Surrogate-model predictions for known or invented materials:

Calculations on Ru(0001) bonded to BeAl₂O₄(101) with ML-r2SCAN+rVV10 with HSE06 band edges yield an electron Schottky barrier of 4.71 eV.